# Estimates from a network trained on simulations for materials that may not exist

formula; functional; interface energy [J/m²]
VB/AlGaN₂(10-10) interface; ML-r2SCAN meta-GGA; 2.8